* Ti<sub>2</sub>Al<sub>3</sub>C<sub>6</sub> in P6<sub>3</sub>/mmc, #194: ML-DFT (r2SCAN) G 127 GPa
* Ti<sub>2</sub>Ga<sub>3</sub> on Ga<sub>2</sub>AsP(001): ML-r2SCAN with HSE06 band edges (remark: this method failed a lab check) electron barrier height 0.96 eV